diamond(001) covered by CrB by ML-r²SCAN with HSE06 band edges (remark: this method failed a lab check) -> n-type barrier height 4.27 eV
amorphous Ti₀.₅₃Si₀.₂₃Mg₀.₁₄Al₀.₁O₁.₈₁ by ML-r2SCAN meta-GGA (remark: a learned potential made the glass) -> static dielectric constant 14.8
Ir₂Co₂Fe(100) surface [P2₁2₁2₁] by ML-RPBE -> work function φ 4.73 eV
Ir(001) on B-ended ReB2(0001) (rhenium diboride structure) by ML-r²SCAN+rVV10 (remark: this method failed a lab check) -> reversible work per unit area to separate the interface into two free surfaces 4.39 J m-2
Mo₂AlLiO₈ [P1̄] by ML-r2SCAN meta-GGA -> high-frequency dielectric constant ε∞ 3.38
AlZn₃As₃(103) surface [P4₂/nmc], from the bulk band edges by ML-r²SCAN+rVV10 -> ionization potential (IP) 4.78 eV
Au(111) coating on rhombohedral perovskite-type LaAlO₃(101̄4) by ML-r²SCAN+rVV10 with HSE06 band edges -> n-type barrier height 2.15 eV
NaK₅O₂Br₂(100) surface [Amm2], from the bulk band edges by ML-HSE06 hybrid DFT -> ionization potential (IP) 3.15 eV
monolayer arsenene in contact with W(110) by ML-r²SCAN+rVV10 -> energy per unit area to separate the interface into unrelaxed slabs 2.21 J m-2
Ni₃Mn₂Si₃ [Pbam] by ML-r2SCAN meta-GGA -> ωp 2.16 eV
junction between KₓNa₁₋ₓTaO₃ (x = 0.5) and PbTiO₃ (substrate: LaAl₀.₂₅In₀.₇₅O₃(001)) by an ML model of a dielectric-dependent hybrid + SOC (remark: this method failed a lab check) -> valence band offset Ev(first layer) − Ev(second layer) -1.04 eV
Fm-3m PbF2(110) on I41/a BaWO4(001) by ML-r²SCAN+rVV10 with HSE06 band edges -> valence band offset Ev(film) − Ev(substrate) 0.48 eV